Formula  Symmetry  System  Functional  Remark  Result
monoclinic CuBTeS  Cc, monoclinic  Vac_{Te} defect  ML-HSE06 hybrid DFT  further charges may be stable  transition level above valence band (0/-1) 0.89 eV
Ba0.5Pb0.5ZrO3/Ba0.5Sr0.5Hf0.75Sn0.25O3 on PbZrO3(001)  -  -  an ML model of a dielectric-dependent hybrid with spin–orbit coupling  this method failed a lab check  hole barrier from the first layer into the second 0.98 eV
hexagonal Na₆MgO₄  P6₃mc, hexagonal  -  ML-r2SCAN meta-GGA  -  bulk modulus 59 GPa
a-As₂₉Ge₁₅Zr₅₆  -  -  ML-r²SCAN+rVV10  a learned potential made the glass  formation energy -0.89 eV/atom
(110)-oriented tetragonal MnGePt₂W₆C₄ surface  P4/mmm, tetragonal  -  ML-r2SCAN meta-GGA  -  work function 4.60 eV
LuY17Al6O36  Cm  -  ML-PBE0  -  formation energy -3.59 eV per atom
monoclinic Ag₇TaS₆  Cm, monoclinic  calculated at 300 K  ML-r²SCAN+rVV10  -  isotopically pure lattice thermal conductivity 0.306 W/(m K)
Nb3Ga on Ge(001)  -  -  ML-r²SCAN with HSE06 band edges  this method failed a lab check  electron barrier 0.49 eV
(101̄)-oriented monoclinic PmYU₂P₄ surface  P2/m, monoclinic  -  ML-RPBE  -  adsorption energy of N by RPBE -0.26 eV
rhombohedral ordered Ga₀.₅Al₀.₅Te  R3m, rhombohedral  -  ML-HSE06, on the structure from r²SCAN+rVV10  -  electronic permittivity 7.77
a-Si₀.₈₆Ca₀.₁₄O₁.₇₂₄N₀.₀₉₁  -  -  ML-r2SCAN meta-GGA  a learned potential made the glass  static dielectric constant 5.32
orthorhombic K₂PtS₂(001) covered by fcc Rh(110)  -  -  ML-r²SCAN+rVV10 with HSE06 band edges  this method failed a lab check  electron barrier 0.69 eV
R-3c Ga2O3(01-12) on F-43m CdTe(110)  -  -  ML-r²SCAN+rVV10 with HSE06 band edges  -  valence offset (film less substrate) -2.65 eV
cubic BeZnCr₄S₈  Fd3̄m, cubic  -  ML-r²SCAN and HSE06  -  static dielectric constant 10.1
trigonal LaGa₂P₃  P3m1, trigonal  -  ML-r²SCAN+rVV10  -  mean linear thermal expansion at 300 K 7.4 ppm/K
InGaSb (In fraction 0.3125)/In₀.₈₇₅Al₀.₀₆₂₅Ga₀.₀₆₂₅Sb heterojunction, (001) orientation, at the in-plane lattice constant of InAs  -  -  ML-HSE06 with spin–orbit coupling  this method failed a lab check  hole barrier from the first layer into the second -0.13 eV